Estimates, from a fitted model

# ML-estimated low-frequency dielectric constant; ML-estimated Debye temperature θ_D [K]; ML-estimated indentation hardness [GPa]; ML-estimated rigidity modulus [gigapascals]; ML-estimated average volume per atom [Å³]
Ca2ZnBr2O2 9.8, 290, 2.28, 26.1, 19.0
Ba1.8624Sr0.0576Tm0.04Ce0.04MgGe2O7 8.8, 380, 5.5, 37.3, 16.1
LaAgO2 (P21/c) 11.8, 250, 3.70, 26.5, 19.1
Sr3TlTa3O12 35.0, 380, 7.2, 66, 13.6
BeAlSiS4(SH) 7.1, 400, 4.00, 26.8, 18.2
BaTl8Te7 35.3, 110, 1.00, 12.9, 33
SmTiS3Cl 20.0, 270, 2.46, 24.4, 22
orthorhombic LiPbBrO (Pnma) 18.4, 170, 1.20, 12.1, 21
Mn2TeO6 14.4, 550, 10.1, 84, 10.9
SbZnAsO 20.1, 230, 3.16, 23.7, 21
cubic Zn0.2Mg0.8Fe2O4 (Fd-3m) 14.4, 600, 9.4, 68, 10.5
LiGaF4 7.1, 450, 3.07, 35.3, 10.8
RbHoTe3O8 16.2, 240, 3.17, 21.0, 17.4
orthorhombic TbFeS3 (Pnma) 21.5, 310, 3.35, 39.4, 19.1
C0.95N0.05 6.2, 960, 37.0, 92, 9.0
SmGaO3 19.6, 510, 10.1, 92, 11.3